Surrogate-model predictions for possibly hypothetical materials (not simulated directly).

Calculations on hexagonal CsCdBr₃ with ML-r²SCAN+U+rVV10 yield a hole effective mass of 1.9 m_0.

With ML-r2SCAN meta-GGA, we obtain for Mo as a dilute alloying solute in Mn in I4̄3m a ΔH_sol (elemental solute reference) of 0.0 eV.